Values estimated by a neural network for materials that may not exist (not first-principles results):

## ScP/c-BN(001)
ML-r2SCAN results
interface energy: 3.5 J/m²

## TaIr/3C-SiC(100)
ML-r2SCAN results
interface energy: 1.7 J/m²